All values below are estimates from a machine-learned model of what the named method would give, not calculations or measurements. Some random noise has been added.

The best-site segregation energy obtained with ML-estimated r2SCAN for an interface between amorphous HfO2 and Si3Ge(001) containing a single Pt interstitial (remark: an idealized interface; a learned potential made the glass) is about -0.6 eV.
What does ML-estimated HSE06 give for the defect-pair binding energy of interstitial W as a nearest neighbour of Si at a site normally held by O in α-Al2O3 (remark: all defects neutral)? 5.30 eV.
The value we adopt for the ML-estimated r2SCAN segregation energy (energy change on moving the dopant from inside the semiconductor to its most stable interface site) of a single vanadium interstitial sitting between the Cd film and the Si(111) surface (remark: an idealized interface) is -0.9 eV.
In the ML-estimated r2SCAN description of Sb on the Ge sublattice at the interface of Ge(111) with an overlayer of Na (remark: an idealized interface), the bulk-to-interface transfer energy (dopant energy at the best interface site minus that in the semiconductor) is about -1.7 eV.
With the ML-estimated HSE06 functional, the binding energy for a complex of an extra Al atom between lattice sites and N occupying one Si site at nearest-neighbour separation in SiGe (remark: all defects neutral) works out to 3.6 eV.
The short answer is that the ML-estimated r2SCAN interface segregation energy for the H interstitial in the interfacial region of Er/Si(001) (remark: an idealized interface) is -2.4 eV.
Method: ML-estimated r2SCAN; property: solute segregation energy (energy with the dopant at its preferred interface site less that with it in the semiconductor); structure: Be occupying one Si site where amorphous ScTaO4 meets SiGe(001) (remark: an idealized interface; a learned potential made the glass); value: about -1.4 eV.
In the ML-estimated HSE06 description of Fe substituting for W and an extra Sc atom between lattice sites in adjacent positions in the bulk 2H-WSe2 lattice, the binding energy (separated minus paired, all defects neutral) is 2.27 eV.
ML-estimated r2SCAN dopant segregation energy (best interface site relative to the semiconductor interior, negative if the interface is preferred) for a single Cr interstitial at the boundary between SiGe(110) and a film of ScSi (remark: an idealized interface): -2.0 eV.
For a substitutional Ag atom next to one Pd atom in place of a host Ge atom in Ge, the pairing energy (isolated neutral defects minus neutral pair, positive if bound) at the ML-estimated HSE06 level of theory is 0.4 eV.
ML-estimated r2SCAN segregation energy (best interface site versus semiconductor bulk, negative values favour pile-up) for interstitial Hf in the interfacial region of Hf3Si2 (U3Si2 type)/Si(111) (remark: an idealized interface): -2.4 eV.
Note that the ML-estimated r2SCAN+rVV10 relaxed separation energy per unit area for the Pt(001)/Hf-ended SrHfO3(010) (orthorhombic perovskite structure) boundary decorated with Cl impurities at 1.1e15 cm⁻² (remark: this method failed a lab check: a work of adhesion's change between two substrates) is 0.8 J/m2.
The ML-estimated r2SCAN energy of segregation (dopant at the optimal interface site minus dopant in the semiconductor) for the Ag_i defect at the plane of contact between Os (hcp) and Ge(001) (remark: an idealized interface) is about -1.88 eV.
